Surrogate-model predictions

compound  system  functional  remark  -2/-3 level relative to the VBM [eV]
monoclinic HfO2  V_Hf-V_Hf pair  surrogate HSE06  shallow levels aren't counted  2.19